Surrogate-model predictions

NiSb2 (010) [Pnnm]/NbB (001) [Cmcm] stack by estimated r2SCAN+rVV10 => ideal work of separation 2.3 J m-2
BaPdS2 (010) [Cmcm]/BaMoO4 (101) [I41/a] stack by estimated r2SCAN+rVV10 => ideal work of separation 0.9 J m-2